Estimates, from a fitted model

# ML-estimated lattice thermal conductivity κ_L [W/(m K)]; ML-estimated bulk modulus K [GPa]; ML-estimated melting temperature [K]; ML-estimated highest Γ-point phonon frequency [cm⁻¹]; ML-estimated hardness [GPa]
Ta₀.₈₁CoP₀.₈Sb₀.₂ = 5.5 210 1760 454 10.9
CsSb₃ [Im-3] = 0.52 13 726 195 1.27
In₆PdTe₂ = 0.89 50 731 149 1.81
DyTlGe [F-43m] = 2.69 66 1303 173 2.06
Ba₀.₀₅₆₄Yb₀.₈₈₃₆Fe₄Sb₁₂.₀₇ = 1.23 90 1154 260 4.21
Ce₀.₉₁Fe₄As₁₁.₇₂P₀.₂₅ = 4.13 120 1371 364 7.9
TaSnO [F-43m] = 9.2 130 1565 448 7.3
LuTlGe = 3.10 67 1243 177 2.02
Ce₀.₈₃₇₂La₀.₀₇₂₈Fe₄Sb₁₁.₉₇ = 1.50 90 1222 257 4.48
Pb0.27Si0.73O0.6Te0.4 = 2.08 35 982 896 2.98
MgSnAs₂ = 8.7 54 1051 300 3.63
KAlSb₂ = 1.28 26 934 324 1.80
Ca(BeSb)2 [P-3m1] = 7.5 57 1473 454 4.25
Sm2Pt2Sn = 2.86 110 1821 175 4.92
Ba0.276Sr0.644Ni4As12.04 = 3.35 100 1192 280 7.1
Yb₀.₉₄Ni₃.₆Pd₀.₄Sb₁₂.₀₇ = 1.55 90 1053 234 4.45
V₀.₈Fe₀.₂NiSb₆ = 1.57 80 957 251 3.49
NiMoPb = 3.65 130 1220 246 4.05